Learned estimates of DFT results (not simulated directly):

According to ML-DFT (r2SCAN), Al and Ge on each other's sites in Sr3Ge2Al6O16 (space group P-1) (charge: 0) has an antisite pair formation energy (nearby sites) of 0.8 eV.